{"compound": "osmium(0001)–strontium orthotitanate (001) (K2NiF4 type) interface", "method": "ML-r2SCAN+rVV10 with HSE06 band edges", "electron Schottky barrier [eV]": 1.0}
{"compound": "CuPd(110)–yttrium fluoride (111) (β-YF3 type) interface", "method": "ML-r2SCAN+rVV10 with HSE06 band edges", "electron Schottky barrier [eV]": 4.6}
{"compound": "rhodium(001)–ceria(111) (fluorite type) interface", "method": "ML-r2SCAN+rVV10 with HSE06 band edges", "electron Schottky barrier [eV]": 0.9}
{"compound": "NiAl(110) on Al2O3(01−12) (corundum structure)", "method": "ML-r2SCAN+rVV10 with HSE06 band edges", "electron Schottky barrier [eV]": 3.9}
{"compound": "potassium(110)–carbon(110) (diamond structure) interface", "method": "ML-r2SCAN+rVV10 with HSE06 band edges", "electron Schottky barrier [eV]": 3.6}
{"compound": "osmium(0001)–aluminum fluoride (10−10) (rhombohedral trifluoride type) interface", "method": "ML-r2SCAN+rVV10 with HSE06 band edges", "electron Schottky barrier [eV]": 3.0}
{"compound": "Al(001) on BaWO4(001) (scheelite structure)", "method": "ML-r2SCAN+rVV10 with HSE06 band edges", "electron Schottky barrier [eV]": 1.4}
{"compound": "aluminum(001)–yttrium phosphate (100) (zircon type) interface", "method": "ML-r2SCAN+rVV10 with HSE06 band edges", "electron Schottky barrier [eV]": 3.0}
{"compound": "rhodium(001)–tantalum pentoxide (110) (B-type pentoxide type) interface", "method": "ML-r2SCAN+rVV10 with HSE06 band edges", "electron Schottky barrier [eV]": 2.0}
{"compound": "iridium(111)–yttrium fluoride (111) (β-YF3 type) interface", "method": "ML-r2SCAN+rVV10 with HSE06 band edges", "electron Schottky barrier [eV]": 4.9}
{"compound": "tin(100)–aluminum nitride (10−10) (wurtzite type) interface", "method": "ML-r2SCAN+rVV10 with HSE06 band edges", "electron Schottky barrier [eV]": 2.6}
{"compound": "ruthenium(0001)–barium fluoride (111) (fluorite type) interface", "method": "ML-r2SCAN+rVV10 with HSE06 band edges", "electron Schottky barrier [eV]": 3.4}
{"compound": "titanium(0001)–tantalum pentoxide (110) (B-type pentoxide type) interface", "method": "ML-r2SCAN+rVV10 with HSE06 band edges", "electron Schottky barrier [eV]": 0.6}
{"compound": "osmium(0001)–beryllium oxide (10−10) (wurtzite type) interface", "method": "ML-r2SCAN+rVV10 with HSE06 band edges", "electron Schottky barrier [eV]": 5.6}
{"compound": "nickel(111)–tin monoxide (001) (litharge type) interface", "method": "ML-r2SCAN+rVV10 with HSE06 band edges", "electron Schottky barrier [eV]": -0.2}
{"compound": "tungsten(110)–aluminum fluoride (11−20) (rhombohedral trifluoride type) interface", "method": "ML-r2SCAN+rVV10 with HSE06 band edges", "electron Schottky barrier [eV]": 3.0}
{"compound": "Ru(0001) on BaWO4(101) (scheelite structure)", "method": "ML-r2SCAN+rVV10 with HSE06 band edges", "electron Schottky barrier [eV]": 2.2}
{"compound": "potassium(110)–magnesium oxide (001) (rock salt type) interface", "method": "ML-r2SCAN+rVV10 with HSE06 band edges", "electron Schottky barrier [eV]": 2.4}
{"compound": "CuZn(110) on MgF2(110) (rutile structure)", "method": "ML-r2SCAN+rVV10 with HSE06 band edges", "electron Schottky barrier [eV]": 2.9}
{"compound": "ruthenium(0001)–zinc metatitanate (10−14) (ilmenite type) interface", "method": "ML-r2SCAN+rVV10 with HSE06 band edges", "electron Schottky barrier [eV]": 1.5}
{"compound": "TiAl(101) on InTaO4(010) (wolframite structure)", "method": "ML-r2SCAN+rVV10 with HSE06 band edges", "electron Schottky barrier [eV]": 1.1}
{"compound": "aluminum(111)–lithium niobate (11−20) (lithium niobate type) interface", "method": "ML-r2SCAN+rVV10 with HSE06 band edges", "electron Schottky barrier [eV]": 0.6}
{"compound": "CuZn(110)–strontium fluoride (111) (fluorite type) interface", "method": "ML-r2SCAN+rVV10 with HSE06 band edges", "electron Schottky barrier [eV]": 3.6}
{"compound": "Pt(111) on YAlO3(010) (orthorhombic perovskite structure)", "method": "ML-r2SCAN+rVV10 with HSE06 band edges", "electron Schottky barrier [eV]": 4.6}